The following values are all machine-learning estimates of the named functional's results, rather than calculations or measurements. Some random noise has been added.

ML-r2SCAN+rVV10 puts the impurity-modified work of separation for the Al(111)-on-B-ended TaB2(0001) (aluminium diboride structure) interface carrying 8.7e14 atoms/cm² of F (remark: this method has passed no lab check, and failed one on pairs that react) at about 1.8 J/m².
The value we adopt for the ML-HSE06 complex binding energy (sum of the two neutral formation energies minus that of the neutral pair) of Pd at an interstitial site and the Se_Si substitutional defect in adjacent positions in the SiGe (F-43m) lattice is about 0.4 eV.
The predicted film-substrate work of separation (including relaxation, with the impurity remaining on the surface where it is more stable) for AgMg(110) bonded to TiSi-ended Ti5Si3(10-11) (Mn5Si3 structure) with 8.2 atoms of P per square nanometre in between (remark: this method has passed no lab check, and failed one on pairs that react), using ML-r2SCAN+rVV10, is 1.6 J/m².
Using ML-HSE06, we find that the neutral-pair binding energy (positive when the pair is more stable than its separate neutral parts) for a defect pair in SiGe, ordered as zinc blende (the real alloy is random) with the Re_Si substitutional defect next to Sc at a site normally held by Si is about 0.7 eV.
The attachment energy (one extra neutral interstitial joining a neutral cluster, positive if bound) for the Li_i defect attached to a vacancy whose nearest neighbours include two Te in silicon, according to ML-HSE06, is 1.3 eV.
Density functional theory with ML-r2SCAN+rVV10 puts the interfacial work of separation for Pt(001)/Hf-ended SrHfO3(010) (orthorhombic perovskite structure) with 1.2e15 Cl atoms per square centimetre between film and substrate (remark: this method failed a lab check: a work of adhesion's change between two substrates) at about 0.78 J/m2.
The pair binding energy (neutral charge states, negative if unbound) for the 1NN complex of an extra Mn atom between lattice sites with a single Te atom replacing O in quartz-type GeO2, according to ML-HSE06, is about -0.4 eV.
The defect-defect binding energy for C occupying one As site directly beside one Ni atom in an interstitial position in AlAs (remark: all defects neutral), according to ML-HSE06, is 1.6 eV.
Q: What is the ML-HSE06 neutral-interstitial binding energy for a vacancy decorated with one Ge on adjacent substitutional sites in Si with interstitial Ti attached? A: 3.3 eV.
